Formula; Symmetry; System; Method; Remark; Result
GeS2 (germanium disulfide); P4_2/nmc, #137; In_{Ge}; ML-r2SCAN+rVV10 with HSE06 band edges; further charges may be stable; (0/1-) acceptor level above the valence band 0.7 eV
amorphous La0.93Hf0.07O1.535; -; -; ML-r2SCAN with HSE06's shift; "a learned potential made the glass; this method failed a lab check"; estimated Tauc gap energy ET 4.9 eV